# Output of a DFT surrogate

[ML-r2SCAN with HSE06 band edges] Zn4Te3S (space group C2), S vacancy, in the growth that favours it most (remark: further charges may be stable): defect formation energy at mid-gap = 1.8 eV